| Compound | Functional | Interface dipole [eV] |
|---|---|---|
| YSi (010) (Cmcm)/CaSnO3 (100) (Pnma), fit 2 | ML-r²SCAN+rVV10 | -1.3 |
| YN (100) (Fm-3m)/Bi2MoO6 (100) (Pca21) | ML-r²SCAN+rVV10 | -2.0 |
| LaRhO3 (001) (Pnma)/AlP (110) (F-43m) | ML-r²SCAN+rVV10 | -1.1 |
| MgBr2 (0001) (P-3m1)/Bi2O2Se (101) (I4/mmm) | ML-r²SCAN+rVV10 | -0.1 |
| Re (0001) (P63/mmc)/AgGaSe2 (101) (I-42d) | ML-r²SCAN+rVV10 | 0.3 |
| Fe (100) (Im-3m)/CaZnF4 (001) (I41/a) | ML-r²SCAN+rVV10 | -0.4 |
| CoSn2 (100) (I4/mcm)/TaON (100) (P21/c) | ML-r²SCAN+rVV10 | -0.7 |
| MgTe2O5 (010) (Pbcn)/CaAgAs (0001) (P-62m) | ML-r²SCAN+rVV10 | 1.4 |
| CuAl2 (211) (I4/mcm)/Ca5P3O12F (0001) (P63/m) | ML-r²SCAN+rVV10 | 1.9 |
| ZnAs (010) (Pbca)/BeO (11-20) (P63mc) | ML-r²SCAN+rVV10 | 0.4 |
| Y3Ge4 (001) (Cmcm)/Si3Ge (210) (P-4m2) [diamond structure (310)] | ML-r²SCAN+rVV10 | -1.5 |
| HfO2 (001) (P42/nmc)/CsO (011) (Immm) | ML-r²SCAN+rVV10 | 1.4 |